Within ML-DFT-r2SCAN, AgAs2Ga2 (P2/m, no. 10) is found to have a formation enthalpy of -0.17 eV/atom. silver (001) on sodium fluoride (110) was studied in ML-r2SCAN+rVV10 (remark: this method failed a lab check), where its work of separation equals 0.49 J/m2. Within ML-DFT-r2SCAN, a-Ti0.67Zr0.21W0.12O2.12 (remark: a learned potential made the glass) is found to have a low-frequency dielectric constant of 26.1. Within ML-DFT-r2SCAN, the Al(Fe) alloy at 650 K is found to have a free energy change per solute atom on segregation from the bulk to grain boundaries of -0.35 eV. Within ML-DFT-r2SCAN, the Cu(Ca) alloy at 850 K is found to have a free energy change per solute atom on segregation from the bulk to grain boundaries of -1.33 eV. Within ML-DFT-HSE06, amorphous Si55Al43Ti2 oxide (remark: a learned potential made the glass) is found to have a predicted band gap Eg including band-tail states of 5.03 eV. Within ML-HSE06 with spin–orbit coupling, In0.3125Al0.4375Ga0.25N/Mg0.0625Zn0.9375O on Cd0.125Zn0.875O(10−10) (remark: this method failed a lab check) is found to have a CBM of the second layer relative to the first layer of 0.05 eV. Ni3Al4O9 (Cmm2) was studied in ML-DFT-HSE06, where its formation enthalpy equals -2.42 eV/atom. LiCd3 (P63/mmc) was studied in ML-DFT-r2SCAN, where its formation enthalpy equals -0.17 eV/atom. cubic silicon (100) with a tetragonal lead chlorofluoride (001) overlayer, fit 3 was studied in ML-r2SCAN+rVV10 with HSE06 band edges, where its VBM of the film relative to the substrate equals -2.93 eV. Within ML-r2SCAN+rVV10 with HSE06 band edges, cubic ScPdSb (110) with a trigonal Cs2PtC2 (10-10) overlayer is found to have a VBM of the film relative to the substrate of -0.37 eV. Within ML-DFT-r2SCAN, the AuHfNi2Ti2 (111) surface (P4/mmm, no. 123) is found to have an E_vac − EF of 3.90 eV. Within ML-DFT-r2SCAN, Au6Ca5Cr (Cmmm, no. 65) is found to have a Drude plasma frequency of 4.55 eV. Within ML-r2SCAN+rVV10, amorphous Hf65Nb35 oxynitride with 22% N (remark: a learned potential made the glass) is found to have a density (d) of 8.06 g cm⁻³. Within ML-DFT-r2SCAN, Al7Hf7In6La3S2 (P-3m1, no. 164) is found to have a predicted energy band gap of 0.00 eV. Within ML-DFT-r2SCAN, BaMgPt18Sr2Zr2 (P3m1, no. 156) is found to have a Drude plasma frequency of 3.10 eV.